Approximate values: calculated results with some random noise added.

Approximate r2SCAN+rVV10 with HSE06 band edges | a SnWO4(010)/InGaO3(0001) heterostructure | conduction band lineup (SnWO4 measured from InGaO3) | about 0.0 eV
Modelling an O–vacancy defect pair (O_C–V_C) in zinc-blende SiC with approximate DFT-r2SCAN, one finds that the (+3/+2) CTL above the VBM is about -0.41 eV.
Within approximate r2SCAN+rVV10 with HSE06 band edges, the valence band lineup (InSe measured from BN) for BN/InSe bilayer (remark: this method failed a lab check: barrier for holes) comes to 0.7 eV.
In the case of GaAs/Al0.0625Ga0.9375As0.6875P0.3125 on GaAs(001), the conduction band lineup (Al0.0625Ga0.9375As0.6875P0.3125 measured from GaAs) from approximate HSE06 + spin-orbit coupling is 0.0 eV.
The table lists the approximate r2SCAN (VASP, relaxed) ΔE_seg (bulk reference) for substitutional Sb on Si site 1 of plane 3, with 4 Si nearest neighbors, in sample 7 of an amorphous Ti0.50Si0.50 contact to Si as -0.12 eV.
In the approximate DFT-HSE06 description of a S–N defect pair (S_O–N_i) in monoclinic HfO2 (P2_1/c, No. 14) (remark: S_O–N_i(+5) can rearrange into a lower defect; S_O–N_i(+5) may not be converged; S_O–N_i(+3) can rearrange into a lower defect; S_O–N_i can rearrange into a lower defect; a level of S_O–N_i may be missing), the (+5/+3) CTL above the VBM is 0.8 eV.
What does approximate HSE06 + spin-orbit coupling give for the conduction band lineup (Al0.6875Ga0.3125As measured from Al0.625Ga0.375As0.875P0.125) of Al0.625Ga0.375As0.875P0.125/Al0.6875Ga0.3125As, pseudomorphic on Al0.6875Ga0.3125As(001)? 0.11 eV.
In the case of the Li interstitial at the interface between Ge and the Si(111) substrate (1.95×10¹⁴ per cm²), the energy difference, interstitial in the Si interior minus principal interface site from approximate DFT-r2SCAN is -0.10 eV.
Using approximate DFT-HSE06, we find that the metastable (+1/0) CTL above the VBM for C on O's site next to interstitial H in monoclinic ZrO2 (P21/c) is about 2.68 eV.
Property: (0/-2) CTL above the VBM; system: interstitial O next to interstitial O in bixbyite In2O3 (Ia-3); approximate DFT-r2SCAN value: about 1.4 eV.
The metastable (+2/+1) CTL above the VBM for a Cl–Ge defect pair (Cl_O–Ge_Al) in α-Al2O3 (R-3c, No. 167), according to approximate DFT-r2SCAN, is 3.81 eV.
Approximate PBE0 puts the (0/-1) CTL above the VBM for F on O's site next to a vacancy of N in Si2N2O (Cmc21) (remark: F_O–v_N(0) can rearrange into a lower defect; F_O–v_N can rearrange into a lower defect) at 4.8 eV.
Using approximate DFT-r2SCAN, we find that the diffusion activation energy for vanadium migration by the vacancy mechanism in Al (Fm-3m, fcc, on Al's site, paired with a vacancy of Al) is 2.23 eV.
